Output of a DFT surrogate for materials that may not exist.

[ML-r2SCAN+rVV10] (101) F4 In4 O10 Te3 surface (C2/c, #15): E_surf = 0.74 J m⁻²
[ML-DFT-HSE06] Ga1 O4 P1 (P3_121, #152), interstitial H atom (remark: further charges may be stable): ε(0/-) − E_v = 4.78 eV
[ML-r2SCAN with HSE06's shift] melt-quenched amorphous Ba0.79P0.21 (remark: a learned potential made the glass; this method failed a lab check): predicted E_Tauc = 1.93 eV
[ML-r2SCAN+rVV10] glassy B0.43S0.57 (remark: a learned potential made the glass): mass density ρ_m = 2.42 g cm⁻³
[ML-r2SCAN+rVV10 with HSE06 band edges] Cu(001) on LaScO3(010) (orthorhombic perovskite structure): n-type Schottky barrier height = 3.08 eV
[ML-HSE06 on a learned potential's paths] O6 Sr3 Tl2 (Pnnm, #58), Sr diffusion via vacancies, ion charge: 2, path: the easiest: E_mig = 0.93 eV
[ML-DFT-r2SCAN] Cd3BeSe4 (P-43m): shear elastic modulus = 20.6 GPa
[ML-DFT-r2SCAN] glassy Ni0.49B0.51 (remark: a learned potential made the glass; the modulus is about 15% above a fully relaxed glass's): Young's modulus = 171 GPa
[an ML model of the study of a defect (r2SCAN+rVV10, against HSE06's band edges)] InP (indium phosphide) (F-43m, #216), Eu substituting for In (remark: further charges may be stable): defect formation energy for a midgap Fermi level, minimized over the allowed atomic chemical potentials = 2.14 eV
[ML-r2SCAN+rVV10] CsTiMnSb2F17 (Pnma): enthalpy of formation = -2.95 eV per atom
[ML-DFT-r2SCAN] lanthanum in aluminum at 700 K: GB segregation free energy = -1.80 eV
[ML-r2SCAN+rVV10] Fr2H2Se (C2/c), at 300 K: isotope-pure lattice thermal conductivity (LTC) = 0.69 W/(m·K)
[ML-r2SCAN with hybrid band edges] interface between amorphous Hf0.8Tb0.2O1.9 and 4H-SiC (remark: a learned potential made the glass; this method failed a lab check; 4f levels left out): CBO (Hf0.8Tb0.2O1.9 relative to 4H-SiC) = 0.73 eV
[ML-DFT-r2SCAN] Hf-Ti-Co-In compound Hf15Ti16CoIn16 (P-3m1, #164): predicted E_g = 0.00 eV
[ML-DFT-r2SCAN] Ca2 Cu8 Er14 Nb7 W1 (R3m, #160): enthalpy of formation = -0.04 eV per atom
[ML-r2SCAN+rVV10] amorphous Si67Zr19P14 oxynitride with 24% N (remark: a learned potential made the glass): ΔE_f = -2.50 eV per atom